Estimates for ideal, clean interfaces

{"formula": "Fm-3m ZrB12 (111) with a P63/mmc V2GaC (0001) overlayer", "xc": "ML-r2SCAN+rVV10", "ideal work of separation [J/m^2]": 7.65}
{"formula": "I4/mmm MoSi2 (110) with a P63/mmc MnAs (10-10) overlayer", "xc": "ML-r2SCAN+rVV10", "ideal work of separation [J/m^2]": 1.95}
{"formula": "Im-3m Fe(110) on P4/nmm LaCuOS(101)", "xc": "ML-r2SCAN+rVV10", "remark": "this method failed a lab check: work of separation", "ideal work of separation [J/m^2]": 1.97}
{"formula": "P3121 BiPO4 (10-10) with a Pm-3m RbCaF3 (110) overlayer", "xc": "ML-r2SCAN+rVV10", "ideal work of separation [J/m^2]": 1.1}
{"formula": "F-43m BN (100) with a Fm-3m Au (111) overlayer", "xc": "ML-r2SCAN+rVV10", "remark": "this method failed a lab check: work of separation", "ideal work of separation [J/m^2]": 1.38}
{"formula": "Ca(111) on MoB2(01−12) (rhombohedral MoB2 structure)", "xc": "ML-r2SCAN+rVV10", "remark": "this method has passed no lab check, and failed one on pairs that react", "ideal work of separation [J/m^2]": 2.36}
{"formula": "Cu(111) on O-ended PdCoO2(0001) (delafossite structure)", "xc": "ML-r2SCAN+rVV10", "remark": "this method has passed no lab check, and failed one on pairs that react", "ideal work of separation [J/m^2]": 3.05}
{"formula": "P42/mnm GeO2 (100) with an Ibam Ba2ZnSb2 (010) overlayer", "xc": "ML-r2SCAN+rVV10", "ideal work of separation [J/m^2]": 0.76}
{"formula": "P63/mmc Ru (0001) with a P6/mmm La10Si8O3 (10-10) overlayer", "xc": "ML-r2SCAN+rVV10", "ideal work of separation [J/m^2]": 3.37}
{"formula": "Cd (0001) deposited on ZnTiO3 (0001) (ilmenite type)", "xc": "ML-r2SCAN+rVV10", "remark": "this method failed a lab check: a work of adhesion's change between two substrates", "ideal work of separation [J/m^2]": 0.8}
{"formula": "Pm-3m TiRu(111) on Fm-3m NiSi2(111)", "xc": "ML-r2SCAN+rVV10", "ideal work of separation [J/m^2]": 4.35}
{"formula": "Pm-3m PbTiO3 (110) with a Fm-3m NaH (100) overlayer", "xc": "ML-r2SCAN+rVV10", "ideal work of separation [J/m^2]": 0.8}
{"formula": "P6/mmm HfB2 (0001) with an I4/mcm CuAl2 (110) overlayer", "xc": "ML-r2SCAN+rVV10", "ideal work of separation [J/m^2]": 4.02}
{"formula": "F-43m BeSe (110) with a R-3m Pt2Te3 (0001) overlayer", "xc": "ML-r2SCAN+rVV10", "remark": "this method failed a lab check: work of separation", "ideal work of separation [J/m^2]": 0.27}
{"formula": "P42/mnm SnO2 (100) with an I4/mcm Co2B (101) overlayer", "xc": "ML-r2SCAN+rVV10", "remark": "this method failed a lab check: work of separation", "ideal work of separation [J/m^2]": 2.12}
{"formula": "P63/mcm Hf5Si3(0001) on F-43m BeTe(111)A", "xc": "ML-r2SCAN+rVV10", "remark": "this method failed a lab check: work of separation", "ideal work of separation [J/m^2]": 2.74}